Estimated by a model fitted to DFT

Q: What does ML-HSE06 give for substitutional Sr on the B site as a nearest neighbour of the Lu_B substitutional defect in cubic BAs (F-43m)?
A: The energy gain upon Lu_B(0) + Sr_B(+1) → Lu_B–Sr_B(+1) is 0.51 eV.

Q: What does ML-HSE06 give for a complex of Li at an Al site and a V_O vacancy in α-Al2O3?
A: The binding energy in the neutral charge state is 7.49 eV.

Task: estimate the ML-predicted HSE06 result for substitutional Ca on the Sr site adjacent to Sr substituting for O in tetragonal SrTiO3 (I4/mcm).
Answer: binding energy of the pair in charge state +2 0.29 eV

Q: What does estimated HSE06 give for the 1NN complex of O at an interstitial site with Ca at a site normally held by Si in alpha-quartz SiO2 (P3221)?
A: The binding energy in the neutral charge state is 2.58 eV.

Q: What does estimated HSE06 give for the Br_As substitutional defect adjacent to substitutional Ba on the Ga site in In0.5Ga0.5As, with In and Ga in alternate (001) planes (the real alloy is mostly random)?
A: The neutral binding energy is 1.43 eV.

Task: estimate the estimated HSE06 result for Cl on O's site next to N on O's site in Cu2O (Pn-3m).
Answer: binding energy with the Fermi level at mid-gap 0.49 eV

Q: What does ML-HSE06 give for substitutional W on the Ga site next to Fe at a site normally held by Ga in wurtzite GaN?
A: The charge-conserving binding energy for Fe_Ga(0) + W_Ga(+3) → Fe_Ga–W_Ga(+3) is -0.05 eV.

Q: What does ML-predicted HSE06 give for a nearest-neighbor pair of Sn in place of one Al atom and Cl on the N site in wurtzite AlN (P63mc)?
A: The stabilization energy of the pair in Cl_N(+2) + Sn_Al(+1) → Cl_N–Sn_Al(+3) is -1.44 eV.

Q: What does ML-predicted HSE06 give for one Ba atom in place of a host Zr atom as a nearest neighbour of the Ag-on-Zr substitution in zircon, ZrSiO4?
A: The stabilization energy of the pair in Ag_Zr(-1) + Ba_Zr(-2) → Ag_Zr–Ba_Zr(-3) is 0.21 eV.

Q: What does ML-estimated HSE06 give for the first-neighbour pair formed by the Cd_Hf substitutional defect and one F atom in an interstitial position in monoclinic HfO2?
A: The binding energy associated with Cd_Hf(0) + F_i(0) → Cd_Hf–F_i(0) is 1.12 eV.

Q: What does estimated hybrid DFT (HSE06) give for a pair made of Pd substituting for C and vanadium substituting for Si in 4H-SiC (#186)?
A: The association energy (> 0 is attractive) for neutral pair from neutral constituents is 1.52 eV.

Task: estimate the ML-estimated HSE06 result for a complex of Ba at a site normally held by Ga and the Co_i defect at nearest-neighbour separation in β-Ga2O3.
Answer: binding energy (positive if they attract) (Fermi level at the conduction band's bottom) 0.57 eV

Q: What does ML-predicted HSE06 give for Lu at a Zr site paired with an O interstitial in monoclinic ZrO2?
A: The fixed-charge binding energy for Lu_Zr(-1) + O_i(+2) → Lu_Zr–O_i(+1) is 0.78 eV.

Q: What does ML-estimated HSE06 give for the Ag_B-H_i pair in h-BN?
A: The neutral binding energy is 5.15 eV.

Q: What does ML-HSE06 give for La on Hf's site next to Si on Zr's site in HfZrO4 (Pc) (an ordered alloy)?
A: The binding energy of the neutral pair is 0.99 eV.

Q: What does surrogate HSE06 give for the W_In-Co_i complex in bixbyite In2O3 (Ia-3)?
A: The fixed-charge binding energy (q = +4) is -1.27 eV.

Task: estimate the ML-predicted HSE06 result for a complex of a niobium atom occupying a tin site and tantalum in place of one tin atom in rutile SnO2 (P42/mnm).
Answer: complex binding energy with E_F at the valence band's top -0.22 eV

Task: estimate the surrogate HSE06 result for a nearest-neighbor pair of P at a Si site and substitutional Ga on the Ge sublattice in zinc-blende SiGe (F-43m) (an ordered alloy).
Answer: binding energy (attraction positive) for Ga_Ge(-1) + P_Si(+1) → Ga_Ge–P_Si(0) 0.63 eV

Task: estimate the ML-predicted HSE06 result for tantalum in place of one silicon atom beside substitutional boron on the silicon sublattice in orthorhombic Si2N2O.
Answer: binding energy of the pair in charge state -1 0.47 eV

Task: estimate the surrogate HSE06 result for a Ni_i interstitial beside a silver atom occupying a silicon site in silicon.
Answer: binding energy (Fermi level at the valence band's top) 0.84 eV

Q: What does ML-predicted HSE06 give for the V_P-C_i complex in zinc-blende GaP?
A: The binding energy (Fermi level at mid-gap) is 2.53 eV.

Task: estimate the ML-predicted HSE06 result for interstitial lithium beside iron in place of one tungsten atom in bulk 2H-WSe2.
Answer: binding energy evaluated at mid-gap 0.25 eV

Q: What does surrogate HSE06 give for the first-neighbour pair formed by a single Ga atom replacing Ti and an extra Cu atom between lattice sites in anatase (TiO2)?
A: The binding energy (positive if they attract) (Ga_Ti(-1) + Cu_i(+1) → Ga_Ti–Cu_i(0)) is 0.32 eV.

Q: What does ML-HSE06 give for substitutional Se on the O sublattice next to a Co atom at an interstitial site in hexagonal La2O3?
A: The defect-pair binding energy for Se_O(+1) + Co_i(+2) → Se_O–Co_i(+3) is 0.47 eV.

Task: estimate the estimated HSE06 result for one O atom in place of a host Zn atom as a nearest neighbour of the Sn_Ga substitutional defect in InGaZnO4 (P2/m) (an ordered alloy).
Answer: binding energy (positive if they attract) (Fermi level at mid-gap) 0.13 eV

Task: estimate the ML-HSE06 result for Zn in place of one Ge atom paired with a missing O atom in argutite (GeO2).
Answer: energy lowering upon pairing, Zn_Ge(0) + v_O(+2) → Zn_Ge–v_O(+2) 1.08 eV

Q: What does ML-estimated HSE06 give for the O interstitial directly beside the Mo_Ga substitutional defect in zinc-blende GaAs?
A: The association energy for Mo_Ga(0) + O_i(0) → Mo_Ga–O_i(0) is 0.23 eV.

Task: estimate the ML-estimated HSE06 result for a complex of substitutional Cr on the C sublattice and K at a C site in C (Fd-3m).
Answer: binding energy (positive if they attract) (Cr_C(0) + K_C(-1) → Cr_C–K_C(-1)) 5.75 eV

Task: estimate the ML-estimated HSE06 result for the Be_i-Co_i complex in germanium.
Answer: reaction energy gain for Be_i(0) + Co_i(+1) → Be_i–Co_i(+1) 0.56 eV

Task: estimate the ML-HSE06 result for Hf occupying one In site immediately neighbouring substitutional Ti on the In site in cubic InP (F-43m).
Answer: E_B (neutral) 0.01 eV

Task: estimate the ML-HSE06 result for interstitial C beside a V_Zn vacancy in wurtzite ZnO.
Answer: binding energy (positive if they attract) (v_Zn(-1) + C_i(+2) → v_Zn–C_i(+1)) 4.17 eV

Q: What does surrogate HSE06 give for a single Mn atom replacing Ca immediately neighbouring C substituting for F in CaF2 (Fm-3m)?
A: The energy lowering upon pairing, C_F(-1) + Mn_Ca(0) → C_F–Mn_Ca(-1) is 1.66 eV.